Approximate values from a learned model for possibly hypothetical materials (not simulated directly)

ML-HSE06 hybrid DFT predicts that K3CuBr5 in Ibam, orthorhombic has a predicted band gap of 1.58 eV. ML-HSE06 hybrid DFT gives Co2Ge3Ba(PO4)6 in C2 a predicted band gap of 3.91 eV. ML-G0W0 with spin-orbit coupling predicts that Ag2CdSnTe3Se in Cm has a predicted band gap of 0.48 eV. ML-HSE06+D3 gives ordered Hg0.5Zn0.5S in R3m, rhombohedral a predicted band gap of 1.48 eV.